However they are worded, all statements below give machine-learned estimates of the named method's results, not calculations or measurements. Some random noise has been added.

We report the estimated HSE06 binding energy of the added interstitial for the complex formed when the F_i defect joins a complex of one vacancy and four Sb on adjoining lattice sites in Si (Fd-3m) (remark: all defects neutral) as 0.4 eV.
Estimated HSE06 predicts the binding energy (drop in energy from two distant neutral defects to one neutral pair) for SiGe (F-43m) containing one vanadium atom in an interstitial position and the Si vacancy as nearest neighbours to be about 2.7 eV.
Using estimated HSE06, we find that the binding energy (drop in energy from two distant neutral defects to one neutral pair) for H on the Ge sublattice next to an extra Pt atom between lattice sites in SiGe, ordered as zinc blende (the real alloy is random) is about 3.8 eV.
When SiGe (F-43m) containing P at a site normally held by Si and Sb occupying one Ge site as nearest neighbours is treated with estimated HSE06, the neutral-state binding energy is 0.17 eV.
For reference, the estimated HSE06 interstitial-to-cluster binding energy for the vacancy-dopant cluster N4V in silicon after capturing the Ta interstitial (remark: all defects neutral) is about 0.38 eV.
The entry for Co at an interstitial site as a nearest neighbour of Hf at an interstitial site in SiGe, ordered as zinc blende (the real alloy is random) records the estimated HSE06 neutral complex binding energy as about 1.5 eV.
The estimated HSE06 pair dissociation energy (energy needed to split the neutral pair into isolated neutral defects) for the nearest-neighbour configuration of the Ge monovacancy and Cu at a site normally held by Si in SiGe, ordered as zinc blende (the real alloy is random) is 0.69 eV.
When the 1NN complex of one Cu atom in place of a host Ge atom with substitutional Co in Ge (Fd-3m) is treated with estimated HSE06, the pair binding strength (energy by which the neutral pair lies below its separate neutral constituents) is 0.38 eV.
The estimated HSE06 data give the pair binding energy (neutral charge states, negative if unbound) for one Pt atom in place of a host Si atom adjacent to an extra Ag atom between lattice sites in Si (Fd-3m) as 1.7 eV.
In the estimated HSE06 description of the Sb2MgV complex in Si (Fd-3m) (remark: all defects neutral), the total vacancy-dopant binding energy is about 5.3 eV.
We consider the nearest-neighbour pair of substitutional In on the Ge site and substitutional Li on the Si site in SiGe (F-43m) (remark: all defects neutral), for which the estimated HSE06 pair binding energy is 1.2 eV.
Density functional theory with estimated HSE06 puts the defect binding energy (pair and separate parts all uncharged, positive means bound) for the 1NN complex of an extra Ru atom between lattice sites with a single Zn interstitial in SiGe, ordered as zinc blende (the real alloy is random) at 0.8 eV.
Density functional theory with estimated HSE06 puts the pair binding energy (energy of the isolated neutral defects minus that of the neutral pair) for interstitial Ni and Br substituting for Si on neighbouring sites in silicon at about 1.5 eV.
What does estimated HSE06 give for the complex binding energy (sum of the two neutral formation energies minus that of the neutral pair) of an interstitial Hf atom directly beside B on a host lattice site in Si? 1.8 eV.
In this work, the defect binding energy (pair and separate parts all uncharged, positive means bound) for N on the Ge sublattice and the Ru-on-Ge substitution in adjacent positions in the SiGe lattice at the estimated HSE06 level is about 1.4 eV.
In the case of the 1NN complex of the O_i defect with As occupying one Ge site in SiGe, the neutral-pair binding energy (positive when the pair is more stable than its separate neutral parts) from estimated HSE06 is 0.68 eV.
The estimated HSE06 incremental interstitial binding energy for the defect in silicon made by adding a single N interstitial to a vacant site bordered by one C in substitutional positions (remark: all defects neutral) is about 4.7 eV.
The estimated HSE06 result for the interstitial trapping energy of an interstitial Fe atom held at a cluster of two Bi substituted next to a vacancy in germanium (remark: all defects neutral) is 1.7 eV.
